Values estimated by a neural network for real and hypothetical materials:

Crystal & Symmetry & Case & Functional & Remark & Result \\
\hline
DyBS$_{3}$ & Pna2$_{1}$, no. 33 & - & ML-r2SCAN & - & static permittivity 13.1 \\
BaSc2Te4 & Cmcm & at 300 K & ML-r2SCAN & - & isotopically pure lattice thermal conductivity 1.40 W/(m K) \\
glassy Ge$_{25.3}$Al$_{5.1}$Ta$_{3.8}$O$_{61.8}$N$_{3.9}$ & - & - & ML-r2SCAN & a learned potential made the glass & estimated gap with tail states 3.31 eV \\
V3Ge on InP(001) & - & - & ML-r2SCAN & - & interface energy 0.24 J/m² \\
hexagonal CoSn(10-10) on cubic LuPd(110) & - & - & ML-r²SCAN+rVV10 & this method failed a lab check & work of separation 2.70 J/m² \\
hexagonal YSi$_{2}$(11-20)/rhombohedral InF$_{3}$(0001) Schottky contact & - & - & ML-r²SCAN+rVV10 with HSE06 band edges & this method failed a lab check & electron barrier 0.31 eV \\
SrAgAuSn2 & I-4m2 & - & ML-r2SCAN & - & estimated band gap 0.00 eV \\
Rh$_{2}$C$_{2}$O$_{7}$(100) & Fd-3m, no. 227 & - & ML-r2SCAN & - & ionization energy 6.22 eV \\